A fitted model's guesses for known or invented materials (not calculations)

With ML-r2SCAN, we obtain for Y4TlInCN (Imma) a bulk resistivity at room temperature of 50 μΩ cm.
Calculations on Hf6Ir12Ru56Rh (C2, no. 5) with ML-r2SCAN yield an E_form of -0.13 eV/atom.
With ML-r²SCAN with HSE06 band edges, we obtain for Re on Mo's site in NiMoO4 (C2/m) (remark: further charges may be stable) a charge-state transition level (0/1−) referenced to the VBM of 3.67 eV.
With ML-r2SCAN, we obtain for TbCo2Si2 (I4/mmm, no. 139) a G of 108 GPa.